Surrogate-model predictions

Calculations on the N_i defect as a nearest neighbour of the Nb-on-Zr substitution in monoclinic ZrO2 with estimated HSE06 yield a neutral complex dissociation energy of 1.77 eV.

Calculations on the nearest-neighbour pair of N at a site normally held by O and the O monovacancy in monoclinic HfO2 with surrogate HSE06 (remark: shallow levels aren't counted) yield an energy of the +1/0 transition above the valence band top of 4.04 eV.

Calculations on Te_N bound to a nearest-neighbour N vacancy, q = +2 in AlN (P63mc) (wurtzite) with ML-r2SCAN yield a diffusion barrier of 4.71 eV.

Calculations on a complex of an As_Ga substitution and Li on the Ga site in zinc-blende GaAs with ML-HSE06 yield a binding energy with the Fermi level at the valence band's top of 0.9 eV.

With surrogate HSE06, we obtain for an Ag atom occupying a C site next to substitutional Al on the C sublattice in 4H-SiC (P63mc) (remark: shallow levels aren't counted) a transition level above valence band (-1/-2) of 1.97 eV.

Calculations on the nearest-neighbour configuration of K at an interstitial site and As substituting for Si in α-quartz SiO2 (P3221) with estimated HSE06 yield a binding energy (positive if they attract) (As_Si(+1) + K_i(+1) → As_Si–K_i(+2)) of -1.13 eV.

Calculations on Pd on Si's site next to interstitial Mn in diamond cubic Si (Fd-3m) with ML-predicted HSE06 (remark: shallow levels aren't counted) yield a CBM-referenced depth of ε(+2/+1) of 1.1 eV.

Calculations on Be on Al's site next to Zr on Al's site in α-Al2O3 with ML-HSE06 yield a charge-neutral pair binding energy of 5.77 eV.

With ML-predicted HSE06, we obtain for the first-neighbour pair formed by a single Be atom replacing Ga and Lu on the Ga sublattice in α-GaN a binding energy when E_F lies at the valence band's top of 0.31 eV.

Calculations on Fe substituting for In in the first coordination shell of one H atom in an interstitial position in InGaZnO4 (P2/m) (an ordered alloy) with surrogate HSE06 yield a binding energy of the +2 complex of -0.16 eV.

Calculations on substitutional silver on the gallium sublattice paired with cadmium on the gallium site in β-Ga2O3 with surrogate HSE06 yield a defect-pair binding energy for Ag_Ga(-2) + Cd_Ga(-1) → Ag_Ga–Cd_Ga(-3) of -0.7 eV.

With surrogate HSE06, we obtain for the Sb_Ge-Be_i pair in zinc-blende SiGe (an ordered alloy) a pair binding energy for a Fermi level at mid-gap of 0.25 eV.

Calculations on the nearest-neighbour pair of one Fe atom in place of a host Y atom and a vacant O site in C-type Y2O3 with ML-HSE06 yield a reaction energy gain for Fe_Y(-1) + v_O(+1) → Fe_Y–v_O(0) of 1.01 eV.

Calculations on Br_O + V_O complex carrying total charge +1 in MgO (Fm-3m) (rock-salt) with estimated HSE06 yield a diffusion barrier of 4.6 eV.

With estimated HSE06, we obtain for a nearest-neighbor pair of substitutional C on the Hf sublattice and Ag in place of one Hf atom in Hf0.5Zr0.5O2 in hafnia's polar orthorhombic form, with Hf and Zr in alternate (001) planes (remark: shallow levels aren't counted) a 0/-1 level, VBM-referenced of 1.09 eV.

Calculations on the +2 state of mobile interstitial Mn in orthorhombic Si2N2O with estimated HSE06 yield a migration barrier of 0.42 eV.

With surrogate r2SCAN, we obtain for interstitial nitrogen diffusion in InP (F-43m) (zinc-blende, charge -1) a migration barrier of 1.54 eV.

Calculations on substitutional Ag on the In site in the first coordination shell of the Fe_i defect in bixbyite In2O3 (Ia-3) with ML-HSE06 yield an energy released by the reaction Ag_In(0) + Fe_i(+2) → Ag_In–Fe_i(+2) of 1.91 eV.

Calculations on the O_Ge-Mn_i complex in diamond-cubic Ge (Fd-3m) with estimated HSE06 yield a charge-conserving binding energy for O_Ge(0) + Mn_i(+1) → O_Ge–Mn_i(+1) of 1.87 eV.